Properties predicted by machine learning for materials that may not exist:

formula & space group & theory & result \\
\hline
AsPO$_{5}$ & P2$_{1}$2$_{1}$2$_{1}$ & ML-r2SCAN+rVV10 & formation energy -1.81 eV/atom \\
GaAl$_{14}$Mn$_{13}$Si$_{3}$ & P2/m & ML-r2SCAN & estimated band-gap energy 0.00 eV \\